## LaNi5Ga7 in Imm2
ML-DFT-r2SCAN results
lowest plasma frequency ωp: 2.36 eV

## BaYPt2Zn2 in P-3m1
ML-DFT-r2SCAN results
lowest plasma frequency ωp: 2.62 eV